Rough figures, taken from calculations and perturbed at random

formula, symmetry, system, method, remark, result
baddeleyite-type HfO2, -, C-Mg pair (C_O–Mg_Hf), approximate HSE06, -, charge-state transition level (0/1+) referenced to the VBM 3.15 eV
wurtzite GaN, -, Li-P pair (Li_Ga–P_N), approximate HSE06, Li_Ga–P_N can rearrange into a lower defect, "Eb (neutral defects, energy cost of separating the pair) 1.63 eV"
4H-SiC, P63mc, S on C's site next to interstitial F, approximate HSE06, -, charge-state transition level (1+/3+) referenced to the VBM 0.61 eV